A fitted model's guesses for real and hypothetical materials (not first-principles results)

When BaSeO4·H2O(110) surface (space group C2/c) (from the bulk band edges) is calculated with ML-DFT (r2SCAN), the ionization potential is 7.38 eV.
We ran ML-DFT (r2SCAN) on the (11-20) surface of Ga5C3N (space group P63mc) (from the bulk band edges) and found that its ionization potential is 4.29 eV.
When As2S3(201) surface (space group Pnma) (from the bulk band edges) is calculated with ML-r2SCAN+rVV10, the ionization potential is 5.69 eV.
When Zr2PNO5F6(112) surface (space group I41md) (from the bulk band edges) is calculated with ML-DFT (r2SCAN), the ionization potential is 8.53 eV.
When a (001) slab of Cr2W4Se11 (chromium tungsten selenide) (space group P21/c) (from the bulk band edges) is calculated with ML-hybrid DFT (HSE06), the ionization potential is 5.32 eV.
When a (100) slab of In2S3 (indium sulfide) (space group P21/c) (from the bulk band edges) is calculated with ML-hybrid DFT (HSE06), the ionization potential is 7.04 eV.
We ran ML-DFT (r2SCAN) on Tl4Al2SiTe2S5(01-1) surface (space group P-1) (from the bulk band edges) and found that its ionization potential is 5.02 eV.
We ran ML-r2SCAN+rVV10 on a (100) slab of Ba2LaAlTe5 (barium lanthanum aluminum telluride) (space group Cmc21) (from the bulk band edges) and found that its ionization potential is 4.72 eV.
We ran ML-DFT (r2SCAN) on the (310) surface of Na2Ca2CdGe2S7 (space group C2/c) (from the bulk band edges) and found that its ionization potential is 5.31 eV.
When Sr2CaC6O6P6(01-15) surface (space group R-3) (from the bulk band edges) is calculated with ML-DFT (r2SCAN), the ionization potential is 5.99 eV.
When a (110) slab of Ga4Pt4WO17 (gallium platinum tungsten oxide) (space group Fd-3m) (from the bulk band edges) is calculated with ML-hybrid DFT (HSE06), the ionization potential is 7.55 eV.
We ran ML-hybrid DFT (HSE06) on K2In2B2As4O16(OH)2(010) surface (space group Pc) (from the bulk band edges) and found that its ionization potential is 8.61 eV.